{"formula": "monoclinic Ba3Sr3Mo2O12", "sg": "C2/m", "xc": "ML-DFT-r2SCAN", "me* [m_e]": 1.35}
{"formula": "cubic calcium (Ca)", "sg": "Im-3m", "case": "isolated Si solute atom", "xc": "ML-DFT-r2SCAN", "solution enthalpy referenced to the pure solute element [eV]": -0.38}
{"formula": "(001) monoclinic MgAl2V2SnO10 surface", "sg": "C2/m", "case": "from the bulk band edges", "xc": "ML-DFT-HSE06", "VBM depth below vacuum [eV]": 6.71}
{"formula": "monoclinic Au2BTe3", "sg": "C2/c", "xc": "ML-r2SCAN+rVV10", "E_f [eV/atom]": 0.10}
{"formula": "hexagonal Na2TcH9", "sg": "P-62m", "xc": "ML-DFT-HSE06", "predicted energy band gap [eV]": 5.77}
{"formula": "orthorhombic C4H9FNO3P", "sg": "P212121", "xc": "ML-DFT-HSE06", "predicted energy band gap [eV]": 7.45}
{"formula": "(110) tetragonal Cs2Fe4CuZn4Ge4Si25 surface", "sg": "I-4", "xc": "ML-DFT-r2SCAN", "surface energy [J m⁻²]": 1.00}
{"formula": "BeCu on 4H-SiC(0001)", "xc": "ML-r2SCAN with HSE06 band edges", "remark": "this method failed a lab check", "barrier height ΦBn [eV]": 1.38}